# Neural-network predictions for possibly hypothetical materials

With ML-r2SCAN+rVV10, we obtain for a zinc(0001) coating on palladium monosilicide (011) (MnP structure) (remark: this method failed a lab check) an ideal work of separation (W$_{sep}$) of 1.7 J m⁻². With ML-r2SCAN, we obtain for orthorhombic LaGe$_{21}$B$_{28}$Au (No. 65) an estimated energy gap of 0.1 eV. Calculations on La0.5Bi0.5LuO3/PbSnO3 on Ba0.5Ca0.5TiO3(001) with an ML model of a dielectric-dependent hybrid + spin-orbit coupling (remark: this method failed a lab check) yield a valence band offset ΔE$_{v}$ (positive if lower in the second layer) of 0.6 eV. With ML-r2SCAN, we obtain for amorphous SiO2/HfO2 with an oxide layer of 75% Lu and 25% Y (remark: a learned potential made the glass; this method failed a lab check; the HfO2 is largely crystalline) a ΔVt of -0.27 V. Calculations on Zn as a dilute alloying solute in cubic Ir (No. 225) with ML-r2SCAN yield an E$_{sol}$ relative to the pure solute element of -0.2 eV. Calculations on the $\mathrm{Ni_{i}}$ defect in monoclinic PdSiSe$_{3}$ (No. 12) with an ML model of the study of a defect (r2SCAN+rVV10, against HSE06's band edges) (remark: further charges may be stable) yield an E$_{f}$(defect) at E$_{F}$ = (E$_{V}$ + E$_{C}$)/2 for the most favorable chemical potentials of 1.3 eV. With ML-r2SCAN+rVV10 with HSE06 band edges, we obtain for the actinium(111)/gadolinium orthogallate (110) interface (remark: this method failed a lab check; 4f levels left out) an electron injection barrier of 1.7 eV. With ML-r2SCAN, we obtain for a (11$\bar{2}$1)-oriented surface of hexagonal Sc$_{2}$MoB$_{6}$ (No. 191) a work function of 4.1 eV. Calculations on magnesium aluminate (110) on top of SnSb$_{2}$Te$_{4}$(0001) with ML-r2SCAN+rVV10 (remark: this method failed a lab check) yield a separation work of 0.3 J m⁻². Calculations on the ditungsten carbide (101)/hexagonal boron nitride (0001) interface, fit 2 with ML-r2SCAN+rVV10 with HSE06 band edges (remark: this method failed a lab check) yield an electron injection barrier of 2.1 eV. Calculations on the $\mathrm{Br_{O}}$ defect in tetragonal RaCu$_{2}$O$_{3}$ (No. 141) with ML-r2SCAN with HSE06 band edges (remark: further charges may be stable) yield a (0/1+) CTL above the VBM of 1.8 eV. With ML-r2SCAN, we obtain for the crystalline AlHf/zirconia interface (remark: a learned potential made the glass) an unrelaxed W$_{ad}$ of 3.6 J m⁻². Calculations on Cr on As's site in Rb2GaAs2 (P21/c) with ML-HSE06 (remark: further charges may be stable) yield a (1−/0) CTL above the VBM of 1.0 eV. Calculations on a gold(001) coating on potassium chloride (110) (rock salt structure) with ML-r2SCAN+rVV10 with HSE06 band edges yield an electron injection barrier of 3.4 eV. Calculations on the (001) surface of BaCd2As2 (Pnma) with ML-r2SCAN yield a surface energy per unit area of 0.6 J m⁻². Calculations on orthorhombic Ba$_{3}$In$_{2}$Sb$_{4}$ (No. 58) with ML-r2SCAN+rVV10 yield a direction-averaged phonon thermal conductivity of the isotopically pure crystal at 300 K from the Boltzmann transport equation with r2SCAN of 1.3 W/m·K. Calculations on β-Al1.25Ga0.75O3/β-Ga2O3 on β-Al0.5Ga1.5O3(−201) with an ML model of a dielectric-dependent hybrid + spin-orbit coupling (remark: this method failed a lab check) yield a valence band offset ΔE$_{v}$ (positive if lower in the second layer) of -0.3 eV. Calculations on the monolayer zirconium triselenide/indium(101) interface with ML-r2SCAN+rVV10 yield a work per unit area to rigidly separate the interface of 0.8 J m⁻². With ML-r2SCAN+rVV10, we obtain for melt-quenched amorphous Ge$_{15}$Sb$_{21}$Te$_{36}$Se$_{28}$ (remark: a learned potential made the glass) a ΔE$_{form}$ of -0.1 eV per atom. Calculations on La14Ge15Os2Rh7 (Pmma) with ML-r2SCAN yield a B$_{0}$ of 87 GPa. With ML-r2SCAN, we obtain for a (100)-oriented surface of tetragonal AlScO$_{4}$ (No. 141) an ionization energy of 6.8 eV. Calculations on rhombohedral Ni$_{5}$Zn$_{3}$Ga$_{2}$ (No. 166) with ML-r2SCAN yield an unscreened plasma frequency of 6.2 eV. With ML-r2SCAN, we obtain for melt-quenched amorphous (B$_{2}$O$_{3}$)$_{0.449}$(TiO$_{2}$)$_{0.299}$(Na$_{2}$O)$_{0.126}$(ZrO$_{2}$)$_{0.126}$ (remark: a learned potential made the glass) an ε$_{s}$ of 8. Calculations on trigonal Ba$_{3}$Mn$_{4}$GaO$_{10}$ (No. 162) with ML-r2SCAN yield a B$_{0}$ of 117 GPa. With ML-r2SCAN+U+rVV10, we obtain for cubic Li$_{6}$MnCl$_{8}$ (No. 225) (remark: without LO-TO splitting) a maximum zone-center phonon frequency (no LO-TO splitting) of 347 cm^-1. Calculations on the HoRh(111)/aluminum arsenate (0001) interface with ML-r2SCAN+rVV10 with HSE06 band edges (remark: this method failed a lab check; 4f levels left out) yield an electron injection barrier of 0.7 eV. Calculations on a single O ↔ Sr site swap in trigonal SrGaTeO$_{6}$ (No. 163) (charge: 0) with ML-r2SCAN+U yield a close anti-site pair energy of 5.5 eV. With ML-r2SCAN, we obtain for monoclinic Mg$_{3}$Ti$_{9}$O$_{20}$ (No. 8) a resistivity ρ at 300 K of 123 micro-ohm cm. With ML-r2SCAN+rVV10 with HSE06 band edges, we obtain for a sodium(110) coating on sodium tantalate (001) (orthorhombic perovskite structure) an electron injection barrier of -0.2 eV. With ML-r2SCAN+rVV10, we obtain for monoclinic AlTa$_{2}$Te$_{4}$ (No. 14) a shear modulus G of 25 GPa. Calculations on melt-quenched amorphous (La$_{2}$O$_{3}$)$_{0.399}$(SiO$_{2}$)$_{0.308}$(ZrO$_{2}$)$_{0.294}$ with ML-r2SCAN (remark: a learned potential made the glass) yield an ε$_{s}$ of 20. Calculations on the potassium niobate/Ba$_{0.5}$Sr$_{0.5}$ZrO$_{3}$ heterojunction, coherently strained to (001)-oriented Sr$_{0.5}$Ca$_{0.5}$ZrO$_{3}$ with an ML model of a dielectric-dependent hybrid + spin-orbit coupling (remark: this method failed a lab check) yield a valence band offset ΔE$_{v}$ (positive if lower in the second layer) of 0.6 eV.